Surrogate-model predictions

We ran ML-r²SCAN+rVV10 on tetragonal Mo2B (001)/orthorhombic perovskite KNbO3 (010) (remark: this method failed a lab check: work of separation) and found that its work of separation W_sep is 1.79 J/m2.
We ran ML-r²SCAN+rVV10 on tetragonal Ba2Nb5O9 (001)/tetragonal AlGaAs2 (112) [zincblende (110)] (remark: this method failed a lab check: work of separation) and found that its work of separation W_sep is 0.9 J/m2.
When I4/mcm Ta2B(001) on P6/mmm YB2(11-20) is calculated with ML-r²SCAN+rVV10, the work of separation W_sep is 3.53 J/m2.
We ran ML-r²SCAN+rVV10 on cubic KZnF3 (100)/tetragonal Ga2AsP (100) [zincblende (110)] and found that its work of separation W_sep is 0.82 J/m2.